Estimates for ideal, clean interfaces

Q: What does ML-estimated r2SCAN+rVV10 give for P63/mmc MnSb(10-10) on I-4 Ni3P(100)?
A: The ideal work of separation (W_sep) is 2.31 J m⁻².

Task: estimate the ML-estimated r2SCAN+rVV10 result for a film of niobium(110) on magnesium gallate (001) (spinel structure) (remark: this method failed a lab check: a work of adhesion's change between two substrates).
Answer: separation work 1.61 J m⁻²

Task: estimate the ML-estimated r2SCAN+rVV10 result for P63/mmc CuS(0001) on Cmcm CaPtO3(010) (remark: this method failed a lab check: work of separation).
Answer: ideal work of separation (W_sep) 2.04 J m⁻²

Task: estimate the ML-estimated r2SCAN+rVV10 result for orthorhombic Ru5Si3(010)/cubic lanthanum(100).
Answer: ideal work of separation (W_sep) 3.6 J m⁻²

Task: estimate the ML-estimated r2SCAN+rVV10 result for cubic ZrMo2(100)/cubic FeNi3(100).
Answer: ideal work of separation (W_sep) 4.67 J m⁻²

Q: What does ML-estimated r2SCAN+rVV10 give for I-43m Li3NbO4(100) on P4/nmm AgLaOS(001)?
A: The ideal work of separation (W_sep) is 0.73 J m⁻².

Task: estimate the ML-estimated r2SCAN+rVV10 result for hexagonal molybdenum mononitride (10-10)/cubic cesium lead chloride (100) (remark: this method failed a lab check: work of separation).
Answer: ideal work of separation (W_sep) 1.06 J m⁻²

Q: What does ML-estimated r2SCAN+rVV10 give for cubic sodium chloride (110)/tetragonal tin dioxide (110)?
A: The ideal work of separation (W_sep) is 0.73 J m⁻².

Task: estimate the ML-estimated r2SCAN+rVV10 result for cubic LaRu2(100)/cubic titanium nitride (100).
Answer: ideal work of separation (W_sep) 2.26 J m⁻²

Q: What does ML-estimated r2SCAN+rVV10 give for orthorhombic dinickel germanide (100)/rhombohedral LiPb(01-12)?
A: The ideal work of separation (W_sep) is 1.62 J m⁻².

Q: What does ML-estimated r2SCAN+rVV10 give for tetragonal Sr3Ti2O7(001)/rhombohedral cuprous ferrite (01-12)?
A: The ideal work of separation (W_sep) is 0.87 J m⁻².

Q: What does ML-estimated r2SCAN+rVV10 give for cubic Sc3InN(100)/cubic rubidium calcium fluoride (100) (remark: this method failed a lab check: work of separation)?
A: The ideal work of separation (W_sep) is 1.3 J m⁻².

Task: estimate the ML-estimated r2SCAN+rVV10 result for hexagonal manganese antimonide (10-10)/rhombohedral RbSmO2(10-11) (remark: this method failed a lab check: work of separation).
Answer: ideal work of separation (W_sep) 0.72 J m⁻²

Task: estimate the ML-estimated r2SCAN+rVV10 result for cubic niobium-germanium(110)/hexagonal tungsten diselenide (0001) (remark: this method failed a lab check: work of separation).
Answer: ideal work of separation (W_sep) 1.05 J m⁻²

Task: estimate the ML-estimated r2SCAN+rVV10 result for B2 TbMg(110)/hexagonal cobalt(0001).
Answer: ideal work of separation (W_sep) 3.2 J m⁻²

Task: estimate the ML-estimated r2SCAN+rVV10 result for P63/mmc Mg(10-10) on Pnma NiSi(011).
Answer: ideal work of separation (W_sep) 2.63 J m⁻²

Q: What does ML-estimated r2SCAN+rVV10 give for cubic tantalum carbide (100)/monoclinic hafnium tritelluride (001)?
A: The ideal work of separation (W_sep) is 0.95 J m⁻².

Task: estimate the ML-estimated r2SCAN+rVV10 result for P4/mbm Nb3B2(111) on P6/mmm LaCu2(10-11).
Answer: ideal work of separation (W_sep) 3.09 J m⁻²

Q: What does ML-estimated r2SCAN+rVV10 give for trigonal IrGe4(0001)/6H silicon carbide (0001)B (remark: this method failed a lab check: work of separation)?
A: The ideal work of separation (W_sep) is 2.99 J m⁻².

Q: What does ML-estimated r2SCAN+rVV10 give for F-43m InP(110) on P42/mnm MnF2(100)?
A: The ideal work of separation (W_sep) is 0.51 J m⁻².

Q: What does ML-estimated r2SCAN+rVV10 give for hexagonal hafnium diboride (0001)/hexagonal zinc sulfide (0001)A (remark: this method failed a lab check: work of separation)?
A: The ideal work of separation (W_sep) is 2.15 J m⁻².

Q: What does ML-estimated r2SCAN+rVV10 give for fcc lead(111)/cubic titanium nitride (100)?
A: The ideal work of separation (W_sep) is 0.85 J m⁻².

Q: What does ML-estimated r2SCAN+rVV10 give for P4/mmm CuAu(001) on I4/mcm Mo2B(101)?
A: The ideal work of separation (W_sep) is 4.42 J m⁻².

Q: What does ML-estimated r2SCAN+rVV10 give for cubic ScPd3(100)/hcp erbium(10-10)?
A: The ideal work of separation (W_sep) is 3.88 J m⁻².

Task: estimate the ML-estimated r2SCAN+rVV10 result for hexagonal NdGa2(0001)/monoclinic lutetium niobate (010) (remark: this method failed a lab check: work of separation).
Answer: ideal work of separation (W_sep) 1.41 J m⁻²

Q: What does ML-estimated r2SCAN+rVV10 give for cubic YPd3(110)/AlB2-type ThNi2(10-10)?
A: The ideal work of separation (W_sep) is 4.08 J m⁻².

Q: What does ML-estimated r2SCAN+rVV10 give for B2 YAg(111)/B27-TiB(101)?
A: The ideal work of separation (W_sep) is 2.81 J m⁻².

Task: estimate the ML-estimated r2SCAN+rVV10 result for tetragonal KAgO(101)/tin selenide (111) [Cmcm].
Answer: ideal work of separation (W_sep) 0.55 J m⁻²

Task: estimate the ML-estimated r2SCAN+rVV10 result for tetragonal Ti5Se4(110)/cubic LuMg(111).
Answer: ideal work of separation (W_sep) 1.52 J m⁻²

Q: What does ML-estimated r2SCAN+rVV10 give for orthorhombic titanium monosilicide (110)/cubic dysprosium dihydride (110)?
A: The ideal work of separation (W_sep) is 2.05 J m⁻².

Q: What does ML-estimated r2SCAN+rVV10 give for I41/amd YSi2(101) on R-3m RbHoSe2(10-14) (remark: this method failed a lab check: work of separation)?
A: The ideal work of separation (W_sep) is 0.78 J m⁻².

Q: What does ML-estimated r2SCAN+rVV10 give for fcc copper(110)/β-Ta2N(0001)?
A: The ideal work of separation (W_sep) is 4.43 J m⁻².